Within ML-GW (G0W0@r²SCAN), Co3V2O8 (space group Cmce) is found to have an estimated bandgap energy of 2.42 eV. Within ML-HSE06, IrSF (space group #160) is found to have an estimated bandgap energy of 2.48 eV. intermetallic LiRh2Zn3 (space group #65) was studied in ML-HSE06, where its estimated bandgap energy equals 0.00 eV. Within ML-HSE06, Cs3RbPtTe (space group P21/m) is found to have an estimated bandgap energy of 2.26 eV. ordered CaZr0.5Ti0.5SiO5 (space group #166) was studied in ML-DD-r²SCANH, where its estimated bandgap energy equals 6.02 eV. Within ML-HSE06, LaAg4In3Se8O32 (space group #12) is found to have an estimated bandgap energy of 3.02 eV. the barium aluminum bismuth oxide Ba3Al4Bi2O12 (space group #163) was studied in ML-HSE06, where its estimated bandgap energy equals 4.59 eV. the cesium lanthanum copper oxide Cs3LaCu4O12 (space group #2) was studied in ML-HSE06, where its estimated bandgap energy equals 2.30 eV. the magnesium copper aluminum sulfide MgCu2AlS4 (space group #121) was studied in ML-HSE06, where its estimated bandgap energy equals 0.00 eV. intermetallic Ac3Ce2PaAl6 (space group #12) was studied in ML-HSE06, where its estimated bandgap energy equals 0.00 eV. Ni2SrScN4 (space group P3m1) was studied in ML-HSE06, where its estimated bandgap energy equals 0.00 eV. Within ML-DD-RSH-CAM, AlRu3Si3O12N (space group R3) is found to have an estimated bandgap energy of 2.69 eV. MgSrS2O8 (space group #12) was studied in ML-HSE06, where its estimated bandgap energy equals 7.79 eV. InMnNO3 (space group #10) was studied in ML-HSE06, where its estimated bandgap energy equals 2.36 eV. Nb2LaSrO3N3 (space group #146) was studied in ML-HSE06, where its estimated bandgap energy equals 2.60 eV. Within ML-HSE06, Sr5Au2O8 (space group P1) is found to have an estimated bandgap energy of 3.19 eV. Within ML-HSE06, Sc5SbS4 (space group #139) is found to have an estimated bandgap energy of 0.00 eV. monazite-type SrSeO4 was studied in ML-HSE06, where its estimated bandgap energy equals 6.03 eV. Within ML-HSE06, Ti3Cr2Si3O12 (space group P-1) is found to have an estimated bandgap energy of 2.33 eV. Nb4VS8 (space group P63/mmc) was studied in ML-HSE06, where its estimated bandgap energy equals 0.00 eV. Within ML-HSE06, the yttrium copper telluride YCu2Te3 (space group #12) is found to have an estimated bandgap energy of 0.00 eV. Tm3AlInFeS8 (space group Cmmm) was studied in ML-HSE06 (remark: 4f levels left out), where its estimated bandgap energy equals 1.11 eV. Within ML-GW (G0W0@HSE06), Sr4SeTe3 (space group C2/m) is found to have an estimated bandgap energy of 3.48 eV. Sr2AlSnN (space group P21/m) was studied in ML-HSE06, where its estimated bandgap energy equals 0.33 eV. Within ML-HSE06, the lead hafnium bromide PbHfBr6 (space group #84) is found to have an estimated bandgap energy of 3.85 eV. the francium cadmium zinc telluride Fr2Cd2ZnTe4 (space group #72) was studied in ML-HSE06, where its estimated bandgap energy equals 2.44 eV. Within ML-HSE06, Ba3PAs (space group #26) is found to have an estimated bandgap energy of 1.28 eV. the lead fluoride PbF2 (space group #194) was studied in ML-HSE06, where its estimated bandgap energy equals 5.15 eV. BeNaB3O6 (space group #20) was studied in ML-DD-RSH-CAM, where its estimated bandgap energy equals 10.11 eV. Within ML-HSE06, the strontium hafnium vanadium oxide SrHf2V2O7 (space group #139) is found to have an estimated bandgap energy of 2.30 eV. Within ML-DD-r²SCANH with spin-orbit coupling, Ba9Ti9Tl2B4O36 (space group P-1) is found to have an estimated bandgap energy of 4.03 eV. Within ML-DD-r²SCANH with spin-orbit coupling, SrGa2O(BO3)2 (space group Cm) is found to have an estimated bandgap energy of 8.07 eV.